- Zr$_6$Ba$_6$Te$_3$H$_3$O$_{22}$ in P2$_1$: ML-r2SCAN+U and HSE06 largest longitudinal piezoelectric modulus d 8 pC/N
- ZrZnBa$_2$Se$_5$ in Cmc2$_1$: ML-r2SCAN+rVV10 and r2SCAN largest longitudinal piezoelectric modulus d 6 pC/N
- Ni$_2$Cu$_2$VTa$_3$O$_{14}$ in R3m: ML-r2SCAN+U and HSE06 largest longitudinal piezoelectric modulus d 8 pC/N
- ordered NaAl$_{0.5}$Ga$_{0.5}$S$_2$ in I-4: ML-r2SCAN largest longitudinal piezoelectric modulus d 18 pC/N